These calculated values have been blurred a little, so none is exact.

What does approximate HSE06 give for the binding energy (energy cost of separating the pair) for neutral pair from neutral constituents of a defect pair of H in an interstitial position and C substituting for As in cubic GaAs? 2.79 eV.
Turning to a defect pair of N at a substitutional site and Al at a substitutional site in C (Fd-3m, #227), the approximate HSE06 binding energy (energy cost of separating the pair) for neutral pair from neutral constituents amounts to 5.7 eV.
Note on a defect pair of Zn substituting for Cu and Na substituting for Cu in Cu₂O (Pn-3m, #224): binding energy (energy cost of separating the pair) for neutral pair from neutral constituents with approximate HSE06 is about 0.32 eV.
The approximate HSE06 result for the binding energy (energy cost of separating the pair) for neutral pair from neutral constituents of a defect pair of S at a substitutional site and In at a substitutional site in alpha-Ge is 1.61 eV.
In the approximate HSE06 description of a defect pair of Ti substituting for Si and As substituting for Si in 4H-SiC, the binding energy (energy cost of separating the pair) for neutral pair from neutral constituents is about 0.3 eV.
For the binding energy (energy cost of separating the pair) for neutral pair from neutral constituents for a defect pair of P substituting for Se and Nb substituting for W in 2H-WSe₂, the approximate HSE06 value is 0.5 eV.
Approximate HSE06 binding energy (energy cost of separating the pair) for neutral pair from neutral constituents for a defect pair of O substituting for S and C substituting for S in tungstenite (WS₂) (P6₃/mmc, #194) (remark: C_S–O_S(0) has its parts in two layers): about -0.64 eV.
For the binding energy (energy cost of separating the pair) for neutral pair from neutral constituents for a defect pair of Mg substituting for Zr and C substituting for O in m-ZrO₂, the approximate HSE06 value is about 4.85 eV.
Approximate HSE06 binding energy (energy cost of separating the pair) for neutral pair from neutral constituents for a defect pair of H in an interstitial position and Si substituting for Al in theta-Al₂O₃: about 3.97 eV.
The value we adopt for the approximate HSE06 binding energy (energy cost of separating the pair) for neutral pair from neutral constituents of a defect pair of Ni in an interstitial position and Sn at a substitutional site in diamond cubic Si (Fd-3m, #227) (remark: Sn_Si–Ni_i(0) is lower with its parts further apart) is about 0.13 eV.
Using approximate HSE06, we find that the binding energy (energy cost of separating the pair) for neutral pair from neutral constituents for a defect pair of Ta substituting for Hf and La substituting for Hf in monoclinic HfO₂ (P2₁/c, #14) is about 3.7 eV.
According to approximate HSE06, the binding energy (energy cost of separating the pair) for neutral pair from neutral constituents for a Ge-vacancy complex in diamond cubic Si (Fd-3m, #227) equals about 0.53 eV.
According to approximate HSE06, the binding energy (energy cost of separating the pair) for neutral pair from neutral constituents for a defect pair of a La-site vacancy and Mg substituting for Al in rhombohedral AlLaO₃ (R-3c, #167) (remark: the host may rearrange around Mg_Al–v_La(0)) equals 1.71 eV.
When a defect pair of Sn at a substitutional site and N at a substitutional site in diamond (C) is treated with approximate HSE06, the binding energy (energy cost of separating the pair) for neutral pair from neutral constituents is about 1.22 eV.
